Machine-learning estimates, not calculations

According to ML-r2SCAN+rVV10, Fm-3m CrN(100) on Amm2 KNbO3(100) has a work of separation of 0.68 J m-2.